Estimated by a model fitted to DFT

monoclinic HfO2 (P21/c, #14), migration of the gold interstitial, +1 charge state by estimated DFT-HSE06 => migration barrier 2.51 eV
α-quartz O2Si (P3221, #154), migration of the antimony interstitial, neutral by surrogate DFT-r2SCAN => migration barrier 0.7 eV